melt-quenched amorphous C₀.₉₄H₀.₀₆ (mass density 2.359 g cm⁻³) by ML-r2SCAN+rVV10 (remark: a learned potential made the glass) -> E-modulus 309 GPa
amorphous Ti38La28Hf21Mg13 oxide by ML-r2SCAN+rVV10 (remark: a learned potential made the glass) -> E-modulus 110 GPa